Estimated by a model fitted to DFT

GaSb, Ga-vacancy-assisted migration of Ga-site Nb, neutral charge state by surrogate r2SCAN meta-GGA -> migration barrier 1.73 eV
ZrO2 (P2_1/c, #14), interstitial Zn (Zn_i) diffusion, monoclinic, 2+ charge state by surrogate HSE06 hybrid DFT -> migration barrier 2.18 eV
Si, interstitial Ag (Ag_i) diffusion, neutral charge state by ML-predicted r2SCAN meta-GGA -> migration barrier 0.36 eV
Ag, Ag-vacancy-assisted migration of Ag-site F by ML-estimated r2SCAN meta-GGA -> migration barrier 0.47 eV
Ga2O3 (C2/m, #12), interstitial Mo (Mo_i) diffusion, β-phase, 3+ charge state by surrogate HSE06 hybrid DFT -> migration barrier 1.43 eV
YOF (R-3m), Ta migration by the interstitial mechanism, rhombohedral, charge +2 by ML-estimated r2SCAN meta-GGA -> migration barrier 1.86 eV
Si2N2O (Cmc2_1, #36), interstitial S (S_i) diffusion, orthorhombic, 2+ charge state by estimated r2SCAN meta-GGA -> migration barrier 0.89 eV
Ge, interstitial P (P_i) diffusion, neutral charge state by ML-estimated r2SCAN meta-GGA -> migration barrier 0.39 eV
BeO (P63mc), La migration by the interstitial mechanism, wurtzite, charge +3 by surrogate HSE06 hybrid DFT -> migration barrier 2.52 eV
AlAs, interstitial Sn (Sn_i) diffusion, neutral charge state by ML-predicted r2SCAN meta-GGA -> migration barrier 1 eV
ZnTe (F-43m), Pt migration by the interstitial mechanism, zinc-blende, charge +2 by ML-predicted HSE06 hybrid DFT -> migration barrier 0.86 eV
SiC (P63mc), Bi migration by the vacancy mechanism, 4H, on Si's site, paired with a vacancy of Si, charge +3 by estimated r2SCAN meta-GGA -> migration barrier 5.96 eV